These calculated values have been blurred a little, so none is exact

We ran approximate hybrid DFT (HSE06) on interstitial Na diffusion in rutile titanium dioxide (#136) (q = +1) and found that its migration barrier (along [0 0 1]) is 0.17 eV.
When Fe migration by the interstitial mechanism in CdTe (F-43m) (zinc-blende, charge +1, unpaired electrons: 3) is calculated with approximate DFT (r2SCAN) (remark: The search reached its limit of time before it had tried every likely hop, so a lower path is likelier than usual), the migration barrier (in all three dimensions) is 0.27 eV.
We ran approximate DFT (r2SCAN) on interstitial Cu diffusion in zircon-type ZrSiO$_{4}$ (#141) (q = +1) and found that its migration barrier (along [0 0 1]) is 0.24 eV.
We ran approximate DFT (r2SCAN) on Mg migration by the interstitial mechanism in Y2O3 (Ia-3) (bixbyite, charge +2) and found that its migration barrier (in all three dimensions) is 0.65 eV.
We ran approximate DFT (r2SCAN) on Cr migration by the interstitial mechanism in ZnSe (F-43m) (zinc-blende, charge +1, unpaired electrons: 5) and found that its migration barrier (in all three dimensions) is 0.35 eV.
We ran approximate DFT (r2SCAN) on Ga migration by the vacancy mechanism in SiC (P63mc) (4H, on Si's site, paired with a vacancy of Si, charge -2, unpaired electrons: 3) (remark: The lowest form has the vacancy as far from the guest as the definition allows, so they may repel, and be kept together only by the definition; At the lowest form or the saddle a carrier is only weakly bound, and spreads over much of the supercell; If the spin changes on the way, to 1 unpaired electrons, the barrier in r2SCAN could be as low as 3.64 eV; If the spin changes on the way, to 1 unpaired electrons, the barrier in HSE06 could be as low as 3.52 eV) and found that its migration barrier (within the (0 0 1) plane) is 4.02 eV.
When interstitial H diffusion in zinc-blende boron nitride (#216) (q = +1) is calculated with approximate DFT (r2SCAN), the migration barrier (in all three dimensions) is 0.18 eV.
We ran approximate DFT (r2SCAN) on interstitial Hf diffusion in diamond-cubic carbon (#227) (q = +1, unpaired electrons: 1) (remark: In r2SCAN a form with the displaced host atom further from the guest, or the host further rearranged, lies up to 1.2 eV below the lowest compact form) and found that its migration barrier (in all three dimensions) is 2.9 eV.
When P migration by the interstitial mechanism in HfSiO4 (I41/amd) (zircon-type, charge +5) is calculated with approximate DFT (r2SCAN) (remark: r2SCAN's barrier changed by -0.31 eV from the smaller supercell to the larger, so it may not be converged in the cell's size; In r2SCAN a form with the displaced host atom further from the guest, or the host further rearranged, lies up to 0.6 eV below the lowest compact form), the migration barrier (along [0 0 1]) is 1.19 eV.
When interstitial vanadium diffusion in rhombohedral lanthanum aluminate (#167) (q = +2, unpaired electrons: 3) is calculated with approximate DFT (r2SCAN), the migration barrier (along [1 2 -1]) is 0.93 eV.
We ran approximate DFT (r2SCAN) on Cu migration by the interstitial mechanism in InP (F-43m) (zinc-blende, charge +1) and found that its migration barrier (in all three dimensions) is 0.96 eV.
We ran approximate DFT (r2SCAN) on the Zr–vacancy pair moving on the Ti sublattice in hcp titanium (#194) and found that its migration barrier (in all three dimensions) is 0.83 eV.
We ran approximate DFT (r2SCAN) on interstitial C diffusion in iridium and found that its migration barrier (in all three dimensions) is 1.3 eV.
We ran approximate DFT (r2SCAN) on K migration by the interstitial mechanism in WS2 (P63/mmc) (bulk 2H, charge +1) (remark: r2SCAN's barrier changed by -0.36 eV from the smaller supercell to the larger, so it may not be converged in the cell's size) and found that its migration barrier (within the (0 0 1) plane) is 1.83 eV.
We ran approximate DFT (r2SCAN) on interstitial Ni diffusion in rhombohedral lithium tantalate (#161) (q = 0) and found that its migration barrier (within the (0 0 1) plane) is 1.42 eV.
When interstitial Cr diffusion in zinc telluride (q = 0, unpaired electrons: 4) is calculated with approximate hybrid DFT (HSE06) (remark: The search reached its limit of time before it had tried every likely hop, so a lower path is likelier than usual; In r2SCAN, at the highest saddle, a mostly filled level lies 0.15 eV above the host's conduction edge, so with that method's gap the defect may not hold this charge there; The lowest form's or the saddle's largest moves, in the smaller cell and then in HSE06, add up to over 0.8 Å, so HSE06's value is less sure), the migration barrier (in all three dimensions) is 0.81 eV.